formula  symmetry  system  theory  ionization potential (IP) [eV]
Au8MgCa3F32  P21/c, monoclinic  (011) surface plane, from the bulk band edges  ML-HSE06  10.4